Learned estimates of DFT results for possibly hypothetical materials.

According to ML-r2SCAN meta-GGA, YTaON2 (Pna21) has a cohesion energy of 7.15 eV per atom. According to ML-r2SCAN meta-GGA, BaZn2Au9 (P6/mmm, #191) has a cohesion energy of 3.24 eV per atom. According to ML-r2SCAN meta-GGA, Y6MgO4(PO4)4 (C2/m, #12) has a cohesion energy of 6.52 eV per atom. At the ML-r2SCAN+rVV10 level, CH5N5Te6PbV (P-1) shows a cohesion energy of 3.77 eV per atom. According to ML-r2SCAN meta-GGA, Ir15O2 (P-3, #147) has a cohesion energy of 6.67 eV per atom. According to ML-r2SCAN+rVV10, TlPtCrS4 (P42/mnm, #136) has a cohesion energy of 4.07 eV per atom. According to ML-r2SCAN meta-GGA, Mg5TiRh6 (Cmmm, #65) has a cohesion energy of 4.42 eV per atom. According to ML-r2SCAN meta-GGA, BaMg11Au (C2/m, #12) has a cohesion energy of 1.96 eV per atom.